Surrogate-model predictions

hexagonal lanthanum sesquioxide (P-3m1), nearest-neighbor Hf_La–P_O pair by surrogate HSE (remark: shallow levels aren't counted) → (6+/8+) thermodynamic transition level above the valence band edge 1.34 eV
4H-carborundum, nearest-neighbor Ru_C–Fe_i pair by ML-estimated HSE (remark: shallow levels aren't counted) → (3+/4+) thermodynamic transition level above the valence band edge 0.48 eV
aluminium nitride, nearest-neighbor Y_Al–C_i pair by ML-predicted HSE (remark: shallow levels aren't counted) → (+/2+) thermodynamic transition level above the valence band edge 1.67 eV
α-aluminum(III) oxide (R-3c), nearest-neighbor C_Al–Sn_Al pair by ML-HSE (remark: shallow levels aren't counted) → (+/2+) thermodynamic transition level above the valence band edge 4.38 eV
polar orthorhombic hafnium(IV) oxide (Pca21), nearest-neighbor In_Hf–P_O pair by surrogate HSE (remark: shallow levels aren't counted) → (2+/4+) thermodynamic transition level above the valence band edge 2.24 eV
zinc-blende SiGe (F-43m), O on Si's site next to interstitial Na, an ordered alloy by ML-predicted HSE (remark: shallow levels aren't counted) → (0/+) thermodynamic transition level above the valence band edge 0.6 eV